# Estimates from a network trained on simulations for possibly hypothetical materials (not first-principles results)

crystalline TaBaN2 on amorphous HfO2 with 4.5 O/nm² between them | ML-r2SCAN (remark: a learned potential made the glass; this method failed a lab check) | effective work function (EWF): 3.69 eV
Cs2Tl8Rh10HfGe9O40 in P-4 | ML-HSE06 | optical dielectric constant: 4.19
rhombohedral Ag4Sb2Tl(11-20) in R-3m | ML-r2SCAN | electron work function: 4.40 eV
1L ZrS3 contacted by PdTe2 | ML-r2SCAN+rVV10 | unrelaxed separation energy per unit area: 0.29 J/m²
Li4ZrO4 in Cmcm | ML-r2SCAN | hole eff. mass: 2.94 mₑ
monoclinic Li2SiTe3 in Cc | ML-r2SCAN and r2SCAN+rVV10 | static dielectric constant κ: 8.3
amorphous germanium boron titanium oxide (Ge0.78B0.14Ti0.08O1.93) | ML-r2SCAN with HSE06's shift (remark: a learned potential made the glass; this method failed a lab check) | predicted Tauc band gap: 5.16 eV
monoclinic In3RhSc6(10-1) in P21/m | ML-r2SCAN | surface formation energy: 1.23 J/m²
Co3Ir2 in C2/m | ML-r2SCAN | predicted VBM–CBM gap: 0.00 eV
HgZn3Se4 in I-42m | ML-HSE06 with spin-orbit coupling | predicted VBM–CBM gap: 1.55 eV
tetragonal Bi2ClLaO4(110) in P4/mmm, from the bulk band edges | ML-HSE06 | ionization potential: 6.16 eV
cubic B4Pd12Y(110) in Im-3 | ML-r2SCAN | electron work function: 4.37 eV
cubic FeLu3O in Pm-3m | ML-r2SCAN+rVV10 | elastic shear modulus: 61 GPa
NaSrSn in Imm2 | ML-r2SCAN | elastic shear modulus: 17.6 GPa
Ni2CoO3Cl in P21/m | ML-HSE06 | optical dielectric constant: 5.02
Ba2SrPoO6 in R-3 | ML-r2SCANh | E_f: -2.31 eV atom⁻¹